| compound | space group | theory | static permittivity |
|---|---|---|---|
| Ta2YO5N | Pnma, orthorhombic | ML-r²SCAN | 40 |
| MgGa2Te4 (magnesium gallium telluride) | Pc, monoclinic | ML-r²SCAN | 10 |
| Ca3SnTe5 (calcium tin telluride) | I-4m2, tetragonal | ML-r2SCAN and r2SCAN+rVV10 | 19 |
| C34H28CaN2O8P2 | C2, monoclinic | ML-r2SCAN+rVV10 and HSE06 | 3.9 |
| SiSb4 | Cmc21 | ML-HSEsol | 16 |
| PbAlNa3SeS3 | Pm, monoclinic | ML-r2SCAN and r2SCAN+rVV10 | 17 |
| β-V2Mg2O7 | - | ML-r²SCAN | 13 |
| Cs3VO4 (cesium vanadium oxide) | Pnma, orthorhombic | ML-r²SCAN | 9 |